Surrogate-model predictions

baddeleyite (ZrO2), nearest-neighbor pair of an extra, interstitial oxygen atom and tellurium substituting for oxygen by ML-estimated HSE06 (remark: shallow levels aren't counted) → transition level above valence band (+6/+4) 0.49 eV
monoclinic HfO2, B substituting for Hf and an interstitial H atom on neighbouring sites by ML-estimated HSE06 (remark: shallow levels aren't counted) → ε(0/-2) − E_V 4.17 eV
wurtzite GaN, nearest-neighbor pair of Mn on the Ga site and Cu in place of one Ga atom by ML-predicted HSE06 (remark: shallow levels aren't counted) → location of ε(+1/0) above the valence band edge 0.66 eV
alpha-Al2O3, 1NN complex of Y substituting for Al with the Hf-on-Al substitution by estimated HSE06 (remark: shallow levels aren't counted) → ε(-1/-2) referenced to the valence band edge 7.95 eV
α-quartz SiO2 (space group P3221), Na substituting for Si paired with a Li interstitial by surrogate HSE06 (remark: shallow levels aren't counted) → (0/-1) level measured from the valence band maximum 2.3 eV
HfZrO4 (space group Pc), substitutional Be on the Hf site and Li occupying one Hf site on neighbouring sites, an ordered alloy by surrogate HSE06 (remark: shallow levels aren't counted) → energy of the +1/0 transition above the valence band top 0.81 eV
wurtzite AlN, extra N atom between lattice sites as a nearest neighbour of Ta occupying one Al site by ML-HSE06 (remark: shallow levels aren't counted) → +1/-1 ionization level above the VBM 3.88 eV
wurtzite ZnO, complex of P at an O site and Si on the Zn site by surrogate HSE06 (remark: shallow levels aren't counted) → ε(+2/+1) referenced to the valence band edge 0.33 eV
4H-SiC (space group P63mc), Si on C's site next to Sn on C's site by surrogate HSE06 (remark: shallow levels aren't counted) → position of the +2/+1 level above the VBM 0.8 eV
elemental silicon-I, complex formed by palladium at a substitutional site and a vanadium interstitial defect by ML-estimated HSE06 (remark: shallow levels aren't counted) → (+2/+1) CTL above the VBM 0.04 eV
β-Ga2O3, Mn_Ga substitutional defect adjacent to a vacant Ga site by ML-estimated HSE06 (remark: shallow levels aren't counted) → energy of the -3/-4 transition above the valence band top 3.99 eV
bixbyite In2O3, Fe on the In site next to Hf on the In site by estimated HSE06 (remark: shallow levels aren't counted) → transition level above valence band (+2/+1) 0.24 eV